These calculated values have been blurred a little, so none is exact.

Checked the approximate HSE pairing energy for N_Se⁻ + V_Zn⁺ + h⁺ → (N_Se–V_Zn)⁺ (isolated defects minus complex) for N on Se's site next to a vacancy of Zn in zinc-blende ZnSe (F-43m) (remark: the host may rearrange around N_Se–v_Zn(+1); N_Se–v_Zn can rearrange into a lower defect; the host may rearrange around v_Zn(+1)) and got about 1.5 eV.
The entry for Cu on Ga's site next to Zn on Ga's site in zinc-blende GaAs (F-43m) records the approximate HSE pairing energy for Cu_Ga⁰ + Zn_Ga⁻ → (Cu_Ga–Zn_Ga)⁻ (isolated defects minus complex) as 0.1 eV.
The approximate HSE prediction for the pairing energy for Fermi level at the conduction band minimum (isolated defects minus complex) of a H interstitial adjacent to an O-site vacancy in hexagonal lanthana (P-3m1, trigonal) is about -0.1 eV.
The table lists the approximate PBE0 pairing energy for V_N⁺ + H_i⁻ → (V_N–H_i)⁰ (isolated defects minus complex) for a H interstitial adjacent to a N-site vacancy in h-boron nitride as 3.6 eV.
The pairing energy for Si_Hf⁰ + Ta_Hf⁺ → (Si_Hf–Ta_Hf)⁺ (isolated defects minus complex) for Ta at the Hf position adjacent to Si at the Hf position in HfO2 (hafnia) (Pca21, orthorhombic), according to approximate PBE0, is 0.6 eV.
In approximate r²SCAN, the pairing energy for F_O⁺ + Ti_Hf⁻ → (F_O–Ti_Hf)⁰ (isolated defects minus complex) associated with Ti at the Hf position adjacent to F at the O position in zircon-type hafnium silicate is 0.77 eV.
[approximate HSE] The pairing energy for Mg_Ga⁻ + Ga_i³⁺ → (Mg_Ga–Ga_i)²⁺ (isolated defects minus complex) for Mg on Ga's site next to interstitial Ga in wurtzite GaN (P63mc) (remark: Mg_Ga–Ga_i(+2) has rearranged away from the named sites) is 4.0 eV.
The table lists the approximate HSE pairing energy for Fermi level at the conduction band minimum (isolated defects minus complex) for Ti at the Mo position adjacent to Cl at the S position in 2H-molybdenum disulphide as 1.04 eV.
The predicted pairing energy for Fermi level at the conduction band minimum (isolated defects minus complex) for an Al-site vacancy adjacent to Ca at the Al position in sapphire (aluminum oxide) (remark: Ca_Al–v_Al(-4) may not be converged; Ca_Al–v_Al can rearrange into a lower defect; v_Al can rearrange into a lower defect), using approximate HSE, is -0.93 eV.
In the case of C on B's site next to interstitial H in BN (F-43m), the pairing energy for C_B⁺ + H_i⁻ → (C_B–H_i)⁰ (isolated defects minus complex) from approximate PBE0 is 2.77 eV.
If approximate HSE is used for interstitial O adjacent to Si at the Ga position in β-gallium(III) oxide (C2/m, monoclinic), the resulting pairing energy for Fermi level at the host's own trapped hole's level (isolated defects minus complex) is -1.05 eV.
We report the approximate HSE pairing energy for C_As⁻ + O_As⁺ → (C_As–O_As)⁰ (isolated defects minus complex) for O at the As position adjacent to C at the As position in zinc-blende aluminum arsenide as 1.16 eV.
System: a H interstitial adjacent to Mg at the Cu position in cuprite (copper(I) oxide) (remark: the host may rearrange around Mg_Cu–H_i(0)); functional: approximate HSE; pairing energy for Fermi level in the middle of the gap (isolated defects minus complex): about 1.46 eV.
We report the approximate r²SCAN pairing energy for Sc_Hf⁻ + Si_Hf⁰ → (Sc_Hf–Si_Hf)⁻ (isolated defects minus complex) for Si at the Hf position adjacent to Sc at the Hf position in HfZrO4 (HZO) (Pc, monoclinic, ordered alloy) as -0.05 eV.
Modelling an Al-site vacancy adjacent to Zr at the Al position in wurtzite aluminum nitride (remark: v_Al can rearrange into a lower defect) with approximate PBE0, one finds that the pairing energy for Zr_Al⁺ + V_Al⁰ → (Zr_Al–V_Al)⁺ (isolated defects minus complex) is 0.75 eV.
Method: approximate HSE; property: pairing energy for Fermi level at the conduction band minimum (isolated defects minus complex); structure: an O-site vacancy adjacent to Li at the Ga position in monoclinic gallium(III) oxide; value: 1.18 eV.
[approximate HSE] The pairing energy for F_O⁺ + H_i⁺ → (F_O–H_i)²⁺ (isolated defects minus complex) for a H interstitial adjacent to F at the O position in monoclinic hafnia (P21/c, monoclinic) is about -0.31 eV.
